Estimated by a model fitted to DFT

| Formula | System | Theory | E_bind (neutral pair from neutral constituents, energy released on pairing) [eV] |
|---|---|---|---|
| monoclinic hafnium oxide | (In_{Hf} + Oᵢ) complex | estimated HSE | 0.9 |